A fitted model's guesses (not first-principles results)

| Compound | Space group | Theory | Static dielectric constant |
|---|---|---|---|
| BaTa2Se6 | P-31m | ML-r2SCAN and r2SCAN+rVV10 | 25.0 |
| Th2Ba3O7 | Fmm2 | ML-r2SCAN | 27.1 |
| VNaTl2Cl6 | Fm-3m | ML-r2SCAN+U+rVV10 and HSE06 | 14.4 |
| SrSiHgTe3 | P21/c | ML-r2SCAN and r2SCAN+rVV10 | 14.1 |
| SnErF7 | P21/c | ML-r2SCAN0 | 6.07 |
| GaFeCa2S5 | Pnma | ML-r2SCAN+U and HSE06 | 13.5 |
| Ag2SiSe3 | P21/c | ML-r2SCAN | 11.6 |
| NbSc2CsO6 | R-3 | ML-PBE0 | 13.7 |
| ordered SrZnTe1.5Se0.5 | C2 | ML-HSEsol | 12.5 |
| Ba3YAl2Au3Se9 | P1 | ML-r2SCAN and r2SCAN+rVV10 | 14.0 |
| Gd3Si2O7Cl3 | P21 | ML-r2SCAN | 12.6 |
| CoAgCaF6 | C2 | ML-r2SCAN+U | 8.2 |
| AuAgCr2TiO6 | Cc | ML-r2SCAN | 15.4 |
| Bi3LuLi12Cl24 | Pm | ML-r2SCAN and r2SCAN+rVV10 | 12.6 |
| HgNi6CuTi2NaO12 | Pc | ML-r2SCAN+U | 19.7 |
| Sc6SO12 | R-3 | ML-r2SCAN | 19.6 |
| Sr4Si3O10 | I4/mmm | ML-r2SCAN | 17.4 |
| ordered Hf0.5Zr0.5RhSb | R3m | ML-r2SCAN | 21.1 |
| InB5O8(OH)2 | C2 | ML-r2SCAN | 8.0 |
| KEu2Br5 | I4/mcm | ML-r2SCAN and r2SCAN+rVV10 | 9.5 |
| ordered Mg0.5Zn0.5Te | P3m1 | ML-r2SCAN and r2SCAN+rVV10 | 8.9 |
| SnF4 | Fdd2 | ML-r2SCAN and HSE06 | 6.17 |
| MgSb2F12 | P-1 | ML-r2SCAN and r2SCAN+rVV10 | 4.46 |
| CoLi2SiO4 | P222 | ML-r2SCAN+U and HSE06 | 6.07 |
| Ta3AsP6O24 | R3 | ML-r2SCAN | 16.1 |
| ordered Ga0.5Al0.5F3 | R-3 | ML-PBE0 | 5.42 |
| Cd3CrSe2O12 | C2/c | ML-r2SCAN | 12.1 |
| Rb2Si2O5 | Pbcn | ML-r2SCAN | 5.97 |
| SnMnCa2Sr4Se8 | Pnma | ML-r2SCAN and r2SCAN+rVV10 | 15.4 |
| Ca2CuPt3O9 | P-1 | ML-r2SCAN and HSE06 | 10.0 |
| SnCdK2TeSeS2 | Cm | ML-r2SCANh | 9.0 |
| NiFeNp2O8 | P21 | ML-r2SCAN+U | 18.7 |